Rough figures, taken from calculations and perturbed at random

Crystal; Space group; System; Theory; Remark; Result
alpha-GaN; -; Ga-site Fe adjacent to Ga-site Li; approximate HSE06 hybrid DFT; -; complex binding energy (neutral pair from neutral constituents, positive means attraction) 0.32 eV
baddeleyite-type HfO₂; -; O-site C adjacent to the F interstitial; approximate HSE06 hybrid DFT; "C_O–F_i(+3) can rearrange into a lower defect; C_O–F_i(+1) can rearrange into a lower defect; C_O–F_i can rearrange into a lower defect"; (+3/+1) transition level above the valence band 2.92 eV
Ga2O3; C2/m; Fe migration by the interstitial mechanism, β-phase, charge +3, unpaired electrons: 5; approximate r2SCAN meta-GGA; -; migration barrier height along [0 1 0] 0.78 eV
SiC; P63mc; Cr migration by the interstitial mechanism, 4H, charge 0; approximate HSE06 hybrid DFT; "At the highest saddle the closed shell isn't the lowest electronic state; If the spin changes on the way, to 2 unpaired electrons, the barrier in r2SCAN in the smaller cell could be as low as 3.01 eV; If the spin changes on the way, to 4 unpaired electrons, the barrier in r2SCAN could be as low as 2.60 eV; If the spin changes on the way, to 4 unpaired electrons, the barrier in HSE06 could be as low as 2.50 eV"; energy barrier for migration within the (0 0 1) plane 3.53 eV
wurtzite AlN; P6₃mc, hexagonal; Al-site Si adjacent to Al-site Zr; approximate HSE06 hybrid DFT; the host may rearrange around Si_Al–Zr_Al(-1); (0/-1) acceptor level above the valence band 5.27 eV
α-Al2O3; R-3c; F on O's site next to Mg on Al's site; approximate HSE06 hybrid DFT; -; complex binding energy (Fermi energy at mid-gap, positive means attraction) 0.8 eV